ML estimates for real and hypothetical materials (not simulated directly).

ML-r²SCAN+rVV10 gives a film of TbZn(100) on Ru<sub>5</sub>Si<sub>3</sub>(010) (remark: this method failed a lab check) a work of separation of 4.0 J m-2.
ML-r²SCAN+rVV10 gives a film of SiB<sub>3</sub>(110) on BaB<sub>2</sub>O<sub>4</sub>(11-20) (remark: this method failed a lab check) a work of separation of 1.5 J m-2.
ML-r²SCAN+rVV10 gives a film of LiPb(01-12) on RbAu(110) (remark: this method failed a lab check) a work of separation of 0.8 J m-2.
ML-r²SCAN+rVV10 gives a film of CuBS<sub>2</sub>(110) on Lu<sub>2</sub>SiO<sub>5</sub>(11-1) (remark: this method failed a lab check) a work of separation of 0.9 J m-2.
ML-r²SCAN+rVV10 gives Fm-3m GdSb(100) on Fm-3m TaN(100), fit 2 (remark: this method failed a lab check) a work of separation of 1.3 J m-2.
ML-r²SCAN+rVV10 predicts that a film of YH<sub>2</sub>(111) on Ca<sub>4</sub>As<sub>2</sub>O(001) (remark: this method failed a lab check) has a work of separation of 0.7 J m-2.
ML-r²SCAN+rVV10 gives P63/mmc Cd(0001) on R-3c TeO3(11-20), fit 2 (remark: this method failed a lab check) a work of separation of 2.3 J m-2.
ML-r²SCAN+rVV10 predicts that a film of Pb(111) on TbMg(110) (remark: this method failed a lab check) has a work of separation of 1.7 J m-2.
ML-r²SCAN+rVV10 gives a film of SrS(100) on InS(010) (remark: this method failed a lab check) a work of separation of 0.5 J m-2.
ML-r²SCAN+rVV10 gives a film of ScAl<sub>3</sub>(110) on TlInSe<sub>2</sub>(211) (remark: this method failed a lab check) a work of separation of 1.3 J m-2.
ML-r²SCAN+rVV10 gives a film of BaSn<sub>2</sub>(111) [Fd-3m] on YAg(110), lattice match 3 (remark: this method failed a lab check) a work of separation of 1.5 J m-2.
ML-r²SCAN+rVV10 gives a film of CoSi(100) on GaF<sub>3</sub>(10-14), lattice match 4 (remark: this method failed a lab check) a work of separation of 1.2 J m-2.
ML-r²SCAN+rVV10 predicts that a film of Nb<sub>3</sub>B<sub>2</sub>(110) on CaPtF<sub>6</sub>(11-20) (remark: this method failed a lab check) has a work of separation of 5.3 J m-2.
ML-r²SCAN+rVV10 predicts that a film of BaAg<sub>5</sub>(10-10) on TiAl(110) (remark: this method failed a lab check) has a work of separation of 2.1 J m-2.
ML-r²SCAN+rVV10 predicts that a film of TaN(10-10) [P-62m] on AlSb(110) (remark: this method failed a lab check) has a work of separation of 2.3 J m-2.
ML-r²SCAN+rVV10 predicts that F-43m CdTe(100) on Fdd2 TiP2S6(100) (remark: this method failed a lab check) has a work of separation of 0.2 J m-2.